# Learned estimates of DFT results for possibly hypothetical materials (not first-principles results)

Within ML-r2SCAN, Li3Tl(SO4)2 in P-3m1 is found to have a CBM effective mass of 1.23 m0. Be₇Ge₁₀N₁₈Y₂ in Amm2 was studied in ML-r²SCAN, without spin-orbit coupling, over all directions, where its CBM effective mass equals 0.62 m0. Within ML-r2SCAN, SrCrO4 in I41/a is found to have a CBM effective mass of 3.1 m0. Within ML-r²SCAN+rVV10, C7Na11N3O3 in P-1 is found to have a CBM effective mass of 1.23 m0. Within ML-r²SCAN+rVV10, P10H8N2O2Se in P-1 is found to have a CBM effective mass of 2.8 m0. Within ML-r²SCAN+rVV10, FH₇INOY₄ in P1̄ is found to have a CBM effective mass of 1.79 m0. Within ML-r2SCAN, NaLiAl2O4 in P2/m is found to have a CBM effective mass of 0.48 m0. Br₂₁Cd₃CsCu₂Ru₃ in P2/c was studied in ML-r²SCAN+rVV10, where its CBM effective mass equals 9.4 m0.